Calculated results with some random noise added

- monoclinic HfO2, complex of C at an O site and S substituting for O: approximate HSE06 (remark: C_O–S_O(+4) may not be converged; a level of C_O–S_O may be missing) thermodynamic charge transition level (+4/+2) from the valence band 2.34 eV
- monoclinic ZrO2 (P21/c), N at a site normally held by O in the first coordination shell of substitutional Mg on the Zr site: approximate HSE06 transition level above valence band (+3/+2) 0.95 eV